These calculated values have been blurred a little, so none is exact

approximate HSE06 gives the sulfur-sulfur pair (S_O–S_O) in monoclinic HfO2 (#14) (remark: a level of S_O–S_O may be missing) an E(+2/0) - E_VBM of 2.86 eV.
approximate HSE06 predicts that the germanium-vacancy pair (Ge_Zr–Vac_Zr) in m-ZrO2 (remark: the host may rearrange around Ge_Zr–v_Zr(0); the host may rearrange around Ge_Zr–v_Zr(-2)) has an E(0/−2) - E_VBM of 2.04 eV.